Estimated by a model fitted to DFT

Formula	Functional	Remark	Work of separation [J/m²]
P4/mmm MnGa(001) on P-4m2 AlInAs2(001) [zincblende (100)]	ML-predicted r²SCAN+rVV10	this method failed a lab check: work of separation	1.99
monoclinic arsenic telluride (100) on top of P-AuBr(001)	ML-predicted r²SCAN+rVV10	-	0.18
fluorite-type PtIn₂(111) on top of monoclinic PbTi₃O₇(101)	ML-predicted r²SCAN+rVV10	this method failed a lab check: work of separation	0.64
Pnma Cr3C2(001) on P63/mmc Co(0001)	ML-predicted r²SCAN+rVV10	-	4.87
fcc gold(111) on top of cubic LuRh₂(100)	ML-predicted r²SCAN+rVV10	-	3.25
Zn(0001) on Ga2O3(0001) (corundum structure)	ML-predicted r²SCAN+rVV10	this method failed a lab check: a work of adhesion's change between two substrates	1.15
P-421m BaTe3(100) on P-421m BaS3(100)	ML-predicted r²SCAN+rVV10	-	0.44
orthorhombic Nb₃B₄(101) on top of monoclinic titanium monoxide (001)	ML-predicted r²SCAN+rVV10	-	3.31